* Si3Pd/Al2O3 interface, with 4.5 O/nm² at the interface: ML-DFT-r2SCAN (remark: a learned potential made the glass) unrelaxed work of separation 2.48 J/m²
* V3Al/Al2O3 interface: ML-DFT-r2SCAN (remark: a learned potential made the glass) unrelaxed work of separation 2.00 J/m²
* Tl3V/SiO2 interface: ML-DFT-r2SCAN (remark: a learned potential made the glass) unrelaxed work of separation 0.12 J/m²
* Zn3Pb/HfO2 interface: ML-DFT-r2SCAN (remark: a learned potential made the glass) unrelaxed work of separation 0.51 J/m²
* MgTi/Al2O3 interface: ML-DFT-r2SCAN (remark: a learned potential made the glass) unrelaxed work of separation 1.92 J/m²
* crystalline HfIn/HfO2 interface: ML-DFT-r2SCAN (remark: a learned potential made the glass) unrelaxed work of separation 2.62 J/m²
* Al3Cd/Al2O3 interface, with 2 O/nm² at the interface: ML-DFT-r2SCAN (remark: a learned potential made the glass) unrelaxed work of separation 2.01 J/m²
* MnMo/ZrO2 interface: ML-DFT-r2SCAN (remark: a learned potential made the glass) unrelaxed work of separation 3.00 J/m²
* crystalline Ti3Ir on amorphous ZrO2 with 4.5 O/nm² between them: ML-DFT-r2SCAN (remark: a learned potential made the glass) unrelaxed work of separation 4.56 J/m²
* Ru3Pb on amorphous HfO2: ML-DFT-r2SCAN (remark: a learned potential made the glass) unrelaxed work of separation 0.37 J/m²
* Ru3Rh/ZrO2 interface, with 4.5 O/nm² at the interface: ML-DFT-r2SCAN (remark: a learned potential made the glass) unrelaxed work of separation 2.16 J/m²
* Mo3Ti/ZrO2 interface, with 2 O/nm² at the interface: ML-DFT-r2SCAN (remark: a learned potential made the glass) unrelaxed work of separation 3.41 J/m²
* Ru3Bi/ZrO2 interface, with 7 O/nm² at the interface: ML-DFT-r2SCAN (remark: a learned potential made the glass) unrelaxed work of separation 1.89 J/m²
* Bi3Zr on amorphous HfO2: ML-DFT-r2SCAN (remark: a learned potential made the glass) unrelaxed work of separation 0.89 J/m²
* Ru3Pt/Al2O3 interface, with 7 O/nm² at the interface: ML-DFT-r2SCAN (remark: a learned potential made the glass) unrelaxed work of separation 1.52 J/m²
* Zn3Zr/ZrO2 interface: ML-DFT-r2SCAN (remark: a learned potential made the glass) unrelaxed work of separation 1.86 J/m²